Output of a DFT surrogate for materials that may not exist

ML-DFT (r2SCAN) run on Zn2DyS3 (space group #191) finished: bulk resistivity at room temperature = 59 micro-ohm cm
ML-DD-RSH-CAM run on Y2O3 (yttrium oxide) (space group #164), zirconium-for-yttrium substitution (remark: further charges may be stable) finished: trap level E_t − E_v (+/0) = 5.99 eV
ML-DFT (r2SCAN) run on Sn3ZnLa4 (space group #25) finished: ħω_p = 2.03 eV
ML-DFT (r2SCAN) run on Ti2CoSe4 (space group #12), (10-1) facet finished: work function = 4.86 eV
an ML model of a dielectric-dependent hybrid + spin-orbit coupling run on β-Al0.5In0.25Ga1.25O3/β-Al1.25In0.5Ga0.25O3 heterostructure, coherently strained to (001)-oriented β-Al0.25Ga1.75O3 (remark: this method failed a lab check) finished: valence band offset (β-Al0.5In0.25Ga1.25O3 relative to β-Al1.25In0.5Ga0.25O3) = 0.16 eV
ML-r2SCAN+rVV10 run on CuYSrSe2S (space group #63) (remark: without LO-TO splitting) finished: top zone-centre optical mode = 279 cm⁻¹
ML-r2SCAN+rVV10 run on amorphous Bi62Ag31Sn7 oxide (remark: a learned potential made the glass) finished: ΔE_form = -1.13 eV/atom
ML-r2SCAN with HSE06 band edges run on YC2/Si(110) contact (remark: this method failed a lab check) finished: Schottky barrier to the conduction band = 0.49 eV
ML-r2SCAN+rVV10 run on YICl2 (space group #12) finished: electron effective mass = 1.35 m₀
ML-r2SCAN+rVV10 run on ZnNaK2Br5 (space group #36) finished: effective mass of holes = 3.12 m₀
ML-DFT (r2SCAN) run on RbTaNb2O8 (space group P1), neutral Ta vacancy, Ta-rich finished: formation enthalpy = 15.06 eV
ML-r2SCAN+rVV10 with HSE06 band edges run on bcc Cs(110) on a trigonal ZrS2(0001) substrate (remark: this method failed a lab check) finished: Schottky barrier to the conduction band = 0.22 eV
ML-DFT (r2SCAN) run on Al4MgSm (space group #191), (20-23) facet finished: work function = 3.89 eV
ML-r2SCAN+rVV10 run on amorphous As23Se60Te17 (remark: a learned potential made the glass) finished: ΔE_form = 0.03 eV/atom
ML-DFT (r2SCAN) run on SrLiP3Se9 (space group #2), (010) facet, from the bulk band edges finished: ionisation energy = 5.93 eV
ML-r2SCAN+U and HSE06 run on Ti2Cr3O12 (space group #2) finished: low-frequency dielectric constant = 16.5
ML-DFT (r2SCAN) run on K2HgGeTe4 (space group I-42m) finished: effective mass of holes = 0.72 m₀
ML-r2SCAN+rVV10 run on ordered CdSnSb0.5As1.5 (space group #5) (remark: without LO-TO splitting) finished: top zone-centre optical mode = 227 cm⁻¹
ML-DFT (r2SCAN) run on Al7Cu24O (space group #38), (113) facet finished: specific surface energy = 1.48 J m-2
an ML model of the study of a defect (r2SCAN+rVV10, against HSE06's band edges) run on BiSbTe3 (space group R3m), interstitial H (remark: further charges may be stable) finished: formation energy of the defect with the Fermi level at mid-gap, under growth conditions that favour it = 1.59 eV
ML-DFT (r2SCAN) run on SiO2/HfO2 (amorphous, oxide dipole layer with Ta/Rb = 50/50) (remark: a learned potential made the glass; this method failed a lab check; the HfO2 is largely crystalline) finished: V_t shift = -1.165 V
ML-HSE06 + spin-orbit coupling run on GaPSb (Sb content 50%)/AlP heterostructure, coherently strained to (001)-oriented InP (remark: this method failed a lab check) finished: conduction band offset (AlP relative to GaP0.5Sb0.5) = -0.51 eV
ML-DFT-PBEsol run on ordered Hf2.5Ti0.5ScN4 (space group #8) finished: modulus of elasticity in shear = 180 GPa
ML-r2SCAN on a learned potential's paths run on Sr2SnO4 (strontium orthostannate) (space group #64), V_Sr migration, ion charge: 2, path: the easiest finished: diffusion energy barrier = 1.23 eV
ML-DFT (r2SCAN) run on Mn2YLaB2C2 (space group #160) finished: average linear thermal expansivity at T = 300 K = 7.5 ppm/°C
ML-r2SCAN with HSE06 band edges run on YOF (yttrium oxyfluoride) (space group #129), nitrogen-for-fluorine substitution, at the defect's most favorable μ limit (remark: further charges may be stable) finished: formation energy ΔE_f with the Fermi level at the center of the bandgap = 1.65 eV
ML-DFT (r2SCAN) run on RhPd6Ni10CuAl6 (space group #65) finished: ħω_p = 3.53 eV
ML-HSE06 + spin-orbit coupling run on AlPSb (Sb content 31.25%)/GaAs heterostructure, coherently strained to (001)-oriented ZnSe (remark: this method failed a lab check) finished: valence band offset (AlP0.6875Sb0.3125 relative to GaAs) = -0.16 eV
ML-DFT (r2SCAN) run on V2TaGd2N5O3 (space group #15) finished: bulk modulus K = 160 GPa
ML-DFT (r2SCAN) run on Be2CdO3 (space group #119) finished: ε_∞ (r2SCAN) = 3.84
ML-DFT (r2SCAN) run on Ti5Sn3/diamond(001) contact finished: interfacial energy per unit area (γ_int) = 3.01 J m-2
ML-hybrid DFT (HSE06) run on PdCs2Br2F2 (space group #25) finished: predicted energy band gap = 3.08 eV